Values estimated by a neural network for possibly hypothetical materials (not first-principles results)

When the Mg₁₀O₂₄P₆S (0001) surface (space group P3̄) (from the bulk band edges) is calculated with ML-HSE06 hybrid DFT, the ionization potential is 7.30 eV.

We ran ML-HSE06 hybrid DFT on the AuGaSe₂ (110) surface (space group I4̄2d) (from the bulk band edges) and found that its ionization potential is 5.63 eV.

When the (113) surface of BaSiSe3 (space group P212121) (from the bulk band edges) is calculated with ML-r2SCAN meta-GGA, the ionization potential is 5.63 eV.

We ran ML-r2SCAN meta-GGA on the LiSSe (100) surface (space group Pnma) (from the bulk band edges) and found that its ionization potential is 5.05 eV.